Surrogate-model predictions

Q: What does ML-estimated r²SCAN+rVV10 give for tetragonal CaO₂(001) with a fcc Cu(110) overlayer (remark: this method failed a lab check: work of separation)?
A: The work of separation is 2.51 J/m².

Q: What does ML-estimated r²SCAN+rVV10 give for cubic RuSe₂(100) with a cubic YB₆(110) overlayer (remark: this method failed a lab check: work of separation)?
A: The work of separation is 1.83 J/m².

Q: What does ML-estimated r²SCAN+rVV10 give for rhombohedral RbSmS₂(101̄4) with a half-Heusler ZrCoBi(110) overlayer?
A: The work of separation is 1.09 J/m².

Task: estimate the ML-estimated r²SCAN+rVV10 result for Pm-3m CsBr(110) on I4/mmm SrO2(001).
Answer: work of separation 0.34 J/m²

Q: What does ML-estimated r²SCAN+rVV10 give for cubic HfW₂(111) with a cubic LaMg(100) overlayer?
A: The work of separation is 3.03 J/m².

Task: estimate the ML-estimated r²SCAN+rVV10 result for rhombohedral Ni₃C(011̄2) with a cubic Laves phase MgCu₂(110) overlayer.
Answer: work of separation 3.67 J/m²

Q: What does ML-estimated r²SCAN+rVV10 give for orthorhombic KO(111) with a hexagonal AuSn(101̄1) overlayer (remark: this method failed a lab check: work of separation)?
A: The work of separation is 0.57 J/m².

Task: estimate the ML-estimated r²SCAN+rVV10 result for cubic Rb₂O(111) with a trigonal CaCd₂P₂(0001) overlayer.
Answer: work of separation 0.58 J/m²

Task: estimate the ML-estimated r²SCAN+rVV10 result for hexagonal Sc₅Ge₃(101̄0) with a cubic Mo₃Ga(110) overlayer.
Answer: work of separation 3.95 J/m²

Q: What does ML-estimated r²SCAN+rVV10 give for hexagonal Ta₄AlC₃(0001) with a MgCu2-type ScNi₂(111) overlayer?
A: The work of separation is 4.88 J/m².

Task: estimate the ML-estimated r²SCAN+rVV10 result for hexagonal MoP(101̄1) with a face-centered cubic Rh(110) overlayer.
Answer: work of separation 4.37 J/m²

Q: What does ML-estimated r²SCAN+rVV10 give for Fm-3m NbN(100) on P-4m2 CdZnTe2(100) [zincblende (110)] (remark: this method failed a lab check: work of separation)?
A: The work of separation is 0.69 J/m².

Task: estimate the ML-estimated r²SCAN+rVV10 result for P-3m1 Sb2Te(0001) on P42/mnm IrO2(110).
Answer: work of separation 1.49 J/m²

Q: What does ML-estimated r²SCAN+rVV10 give for tetragonal ZrS(001) with a tetragonal Nb₅Te₄(110) overlayer?
A: The work of separation is 0.52 J/m².

Task: estimate the ML-estimated r²SCAN+rVV10 result for cubic CsAu(110) with a tetragonal Cu₂CdSiTe₄(001) overlayer.
Answer: work of separation 0.58 J/m²

Task: estimate the ML-estimated r²SCAN+rVV10 result for Pm-3m Pd3Sn(111) on R-3 ScCl3(0001) (remark: this method failed a lab check: work of separation).
Answer: work of separation 0.31 J/m²

Q: What does ML-estimated r²SCAN+rVV10 give for Ce(111) on TaSi₂(101̄1) (C40 type) (remark: this method has passed no lab check, and failed one on pairs that react)?
A: The work of separation is 3.05 J/m².

Task: estimate the ML-estimated r²SCAN+rVV10 result for monoclinic Y₂SiO₅(101̄) with an orthorhombic KO(010) overlayer.
Answer: work of separation 1.12 J/m²

Q: What does ML-estimated r²SCAN+rVV10 give for rhombohedral NaHF₂(011̄2) with a 1T-PtTe₂(0001) overlayer (remark: this method failed a lab check: work of separation)?
A: The work of separation is 0.18 J/m².

Task: estimate the ML-estimated r²SCAN+rVV10 result for hexagonal Nb₂AlC(0001) with an orthorhombic ScSi(010) overlayer.
Answer: work of separation 3.14 J/m²

Task: estimate the ML-estimated r²SCAN+rVV10 result for hexagonal Re(0001) with a rutile-type IrO₂(101) overlayer.
Answer: work of separation 3.98 J/m²

Task: estimate the ML-estimated r²SCAN+rVV10 result for tetragonal AgYTe₂(001) with a hexagonal V₂AlC(0001) overlayer (remark: this method failed a lab check: work of separation).
Answer: work of separation 2.05 J/m²

Q: What does ML-estimated r²SCAN+rVV10 give for Pnma SrHfO3(010) on I-4 ZnGa2Se4(001)?
A: The work of separation is 1.28 J/m².

Task: estimate the ML-estimated r²SCAN+rVV10 result for tetragonal Nb₄O₅(201) with a body-centered cubic W(110) overlayer.
Answer: work of separation 3.1 J/m²